- CdMgCs2F6 (space group No. 225): ML-r²SCAN, quasi-harmonic to first order r²SCAN orientation-averaged coefficient of linear thermal expansion at 300 K 19.0 10⁻⁶/K
- (10-10)-oriented Hf4CNS2 surface (space group No. 164): ML-r²SCAN+rVV10 surface energy γ 1.94 J/m²
- AuAg3Mg4 (space group No. 25): ML-r2SCAN plasma frequency 7.19 eV
- Pb(111) on SnO2-terminated BaSnO3(001) (cubic perovskite structure): ML-r²SCAN+rVV10 with HSE06 band edges Schottky barrier to the conduction band -0.12 eV